Q: What does ML-r2SCAN+rVV10 give for Ba3V2O8 (0001) on a rhombohedral CuAlO2 (11-20) substrate (remark: this method failed a lab check)?
A: The work of separation is 0.94 J/m².

Q: What does ML-r²SCAN give for the (021) surface of ErPdGa2 (space group Cmcm)?
A: The work function is 3.65 eV.

Q: What does ML-r2SCAN+rVV10 give for amorphous Hf43Mg28Ni19Al10 oxide (remark: a learned potential made the glass)?
A: The Young's modulus is 138 GPa.

Task: estimate the ML-r2SCAN+D3 result for amorphous arsenic-selenium-sulfur (18 at.% As, 40 at.% Se and 42 at.% S) (remark: a learned potential made the glass).
Answer: formation energy 0.05 eV/atom

Task: estimate the ML-HSE result for TlCd2O2(BO3) (space group #12).
Answer: predicted band gap 1.84 eV

Q: What does ML-HSE give for Ni3Fe6TeO15 (space group #131)?
A: The predicted band gap is 2.69 eV.

Q: What does ML-r²SCAN give for the Al_Pt + Pt_Al antisite pair in ordered In2.5Al1.5Pt (space group #63) (charge: 0)?
A: The energy to exchange two nearby atoms is 1.29 eV.

Task: estimate the ML-r2SCAN+rVV10 result for MgI2 (space group R3).
Answer: energy of formation -1.18 eV/atom

Task: estimate the ML-HSE06 + spin-orbit coupling result for the In0.5625Ga0.4375As–GaAs heterointerface, strained to Hg0.1875Mg0.8125S (001) (remark: this method failed a lab check).
Answer: hole barrier from the first layer into the second 0.16 eV

Task: estimate the ML-r²SCAN result for ErSrTl (space group #186).
Answer: bulk modulus 39.2 GPa

Task: estimate the ML-r2SCAN+rVV10 result for Pb(001) on B-ended ZrB2(0001) (aluminium diboride structure) (remark: this method failed a lab check).
Answer: work of separation 2.16 J/m²

Q: What does an ML model of a dielectric-dependent hybrid + spin-orbit coupling give for LaAlO3/AgTaO3 on Ba0.5Pb0.5TiO3(001) (remark: this method failed a lab check)?
A: The hole barrier from the first layer into the second is -0.47 eV.

Task: estimate the ML-r²SCAN result for Rb4Y9Sc3Te16 (space group I4mm).
Answer: bulk modulus 39.1 GPa

Q: What does ML-r²SCAN give for Rb(NH3)2Br (space group #2) (remark: without LO-TO splitting)?
A: The top optical phonon is 3640 cm-1.

Q: What does ML-r2SCAN+rVV10 give for the (0001) surface of CsTl2LaBr6 (space group #146) (from the bulk band edges)?
A: The ionization energy is 6.25 eV.

Task: estimate the ML-r²SCAN result for Pa6NpN12 (space group #148).
Answer: hole mass 5.3 m_e